Ti5Si3 on α-Ga2O3(0001) by ML-r2SCAN with HSE06 band edges (remark: this method failed a lab check) → barrier height Φ_Bn 0.0 eV
YCu5/BP (110) Schottky contact by ML-r2SCAN with HSE06 band edges (remark: this method failed a lab check) → barrier height Φ_Bn 1.3 eV
ErH2/Si (110) Schottky contact, with As segregated at the interface by ML-r2SCAN with HSE06 band edges (remark: this method failed a lab check; 4f levels left out) → barrier height Φ_Bn 0.3 eV
Ti5Si3/β-Ga2O3 (100) Schottky contact by ML-r2SCAN with HSE06 band edges (remark: this method failed a lab check) → barrier height Φ_Bn 0.1 eV
ErPt2/AlGaN2 (000-1) Schottky contact by ML-r2SCAN with HSE06 band edges (remark: this method failed a lab check; 4f levels left out) → barrier height Φ_Bn 1.5 eV
Pt2Ge/F-terminated diamond (111) Schottky contact by ML-r2SCAN with HSE06 band edges (remark: this method failed a lab check) → barrier height Φ_Bn 1.2 eV
V on Ge(110) by ML-r2SCAN with HSE06 band edges (remark: this method failed a lab check) → barrier height Φ_Bn 0.6 eV
NbCrN/6H-SiC (0001) Schottky contact by ML-r2SCAN with HSE06 band edges (remark: this method failed a lab check) → barrier height Φ_Bn 1.0 eV
Au3Zn/Cd2SeTe (110) Schottky contact by ML-r2SCAN with HSE06 band edges (remark: this method failed a lab check) → barrier height Φ_Bn 0.1 eV
Zr3Cu4Si2 on SiGe(110) by ML-r2SCAN with HSE06 band edges (remark: this method failed a lab check) → barrier height Φ_Bn 0.5 eV
Mg5Ga2/AlN (10-10) Schottky contact by ML-r2SCAN with HSE06 band edges (remark: this method failed a lab check) → barrier height Φ_Bn 2.6 eV
WNi4/CdSe (0001) Schottky contact by ML-r2SCAN with HSE06 band edges (remark: this method failed a lab check) → barrier height Φ_Bn -0.3 eV